Calculated results with some random noise added

Formula & Symmetry & System & Theory & Remark & Result \\
\hline
4H-SiC & - & Al on Si's site next to B on C's site & approximate HSE06 & - & ε(-1/-2) measured down from the conduction band edge 1.27 eV \\
α-quartz SiO2 & - & P atom occupying a Si site beside As in place of one Si atom & approximate HSE06 & the host may rearrange around As_Si–P_Si(0); the host may rearrange around As_Si–P_Si(-2) & depth of the 0/-2 level below the CBM 0.81 eV \\
β-Si3N4 & P63/m & vacant N site & approximate HSE06 & - & 0/-1 transition level relative to the CBM (downward) 3.02 eV \\
α-Al2O3 & R-3c & substitutional Y on the Al sublattice beside Y in place of one Al atom & approximate HSE06 & - & transition level below conduction band (+2/+1) 7.09 eV \\
c-BN & - & Mg on the B site paired with a vacancy on the N site & approximate HSE06 & - & transition level below conduction band (-1/-2) 0.03 eV \\
monoclinic ZrO2 & - & F on the O sublattice in the first coordination shell of the H interstitial & approximate HSE06 & at or just beyond a band edge in HSE06 & energy of the 0/-2 transition below the conduction band bottom -0.38 eV \\
quartz-type GeO2 & - & single Hf atom replacing Ge paired with one P atom in place of a host Ge atom at nearest-neighbour distance & approximate HSE06 & the host may rearrange around Hf_Ge–P_Ge(-1) & distance of the +1/-1 level below the conduction band 0.41 eV \\
fluorite CaF2 & - & Ca monovacancy adjacent to a vacant Ca site & approximate HSE06 & the host may rearrange around v_Ca–v_Ca(-2); v_Ca–v_Ca(-3) may not be converged & transition level below conduction band (-2/-3) 5.99 eV \\
zircon-type ZrSiO4 & - & N at an O site paired with a missing O atom & approximate HSE06 & - & charge transition level (-1/-3) below the conduction band minimum 0.66 eV \\
cubic BAs & F-43m & beryllium on the boron site beside beryllium in place of one boron atom & approximate HSE06 & - & -1/-2 thermodynamic level below the CBM 1.8 eV \\
diamond cubic Si & - & vanadium interstitial defect complexed with a substitutional Au dopant & approximate hybrid DFT (HSE06) & - & E$_{CBM}$ - E(1+/0) 0.22 eV \\